Output of a DFT surrogate for real and hypothetical materials (not first-principles results)

Compound	Space group	Method	Incompressibility [GPa]
cubic K₃Ge₈As₁₅	Pm3̄n	ML-r2SCAN	41.9
hexagonal Pt₁₄Ga₂₁Sr₂Ba₁₁	P6̄m2	ML-r2SCAN+rVV10	63
HoRh6Si4	P-6m2	ML-r2SCAN	222
hexagonal Pa₃Ba₅Te₈S₄	P6̄2m	ML-PBEsol	43.5